Properties predicted by machine learning for possibly hypothetical materials (not first-principles results)

* Ti$_{2}$Ni$_{9}$Si (No. 166): ML-r²SCAN ħω of the lowest plasmon 15.7 eV
* ZnCrO$_{3}$ (No. 11): ML-r2SCAN+U hole DOS effective mass 2.79 m₀
* Ga$_{2}$Po$_{5}$ (No. 12): ML-r2SCAN+rVV10 shifted to the HSE06 gap direct-transition absorption onset at α = 1 × 10⁴ cm⁻¹ 0.98 eV
* amorphous Al57In43 oxide: ML-r2SCAN with HSE06's shift (remark: a learned potential made the glass; this method failed a lab check) n (λ = 633 nm) 1.857
* Mg$_{2}$ZnF$_{6}$ (No. 164), for T = 300 K: ML-r²SCAN four-phonon percentage of the total scattering rate of heat-carrying phonons 8.1
* MgNiHg$_{4}$ (No. 65): ML-r²SCAN C$_{abs}$/V of a small sphere in water (400–700 nm) 12.1 μm²/μm³
* CaAl$_{2}$SiTe$_{6}$ (No. 1): ML-r²SCAN optical anisotropy Δn 0.145
* SrNi$_{2}$SeO$_{6}$ (No. 15): ML-r2SCAN+U average speed of sound 3.45 km/s
* Zr$_{2}$N (No. 162): ML-r²SCAN ħω of the lowest plasmon 15.9 eV
* Si3Cl8 (P21/c): ML-r2SCAN+rVV10 elastic anisotropy index Aᵁ 0.72
* Y2HfNi (Pnma): ML-r²SCAN imaginary dielectric function ε$_{2}$ (interband only) at 1.5 eV 25.2
* MnGaSnF (No. 123): ML-r²SCAN phonon free energy F$_{ph}$(1000 K) -447 meV per atom